formula; space group; system; method; remark; result
CrTcB4; Pmma; (221) surface; an ML model of the study of adsorption in HSE06 (starting from r2SCAN's structures); -; adsorption energy of H by HSE06 -0.9 eV
a-As40Sb19P16Te25; -; -; ML-r2SCAN with HSE06's shift; "a learned potential made the glass; this method failed a lab check"; predicted Tauc gap 0.5 eV
CaCr4P4O16; P1; T = 300 K; ML-r2SCAN+U; -; isotopically pure lattice thermal conductivity 2.3 W/(m K)
Rh(001) on V-ended VB2(0001) (aluminium diboride structure); -; -; ML-r2SCAN+rVV10; this method failed a lab check; work of separation 6.3 J/m²
Pd4MgLa2Si3; P-4m2; -; ML-DFT (r2SCAN); -; shear modulus 37 GPa
PdMgSr3; Cm; -; ML-DFT (r2SCAN); -; predicted band gap 0.0 eV
CaSn0.5Ti0.5O3/CaHf0.5Sn0.5O3 heterojunction grown on SrZrO3(001); -; -; an ML model of a dielectric-dependent hybrid + SOC; this method failed a lab check; electron barrier from the first layer into the second 1.5 eV
Al(111) on Sc2Si2O7(111) (thortveitite structure); -; -; ML-r2SCAN+rVV10 with HSE06 band edges; -; electron barrier 1.6 eV
Pt3Li3As2; Cmcm; -; ML-DFT (r2SCAN); -; plasma frequency 3.6 eV
In2ZnZrRb2Br10; R-3c; -; ML-r2SCAN and r2SCAN+rVV10; -; static dielectric constant 14
V3CrHfGe; P63mc; -; ML-DFT (r2SCAN); -; formation energy -0.2 eV per atom
amorphous 63ZrO2–37SiO2 (mol%); -; -; ML-DFT (r2SCAN); a learned potential made the glass; static dielectric constant 14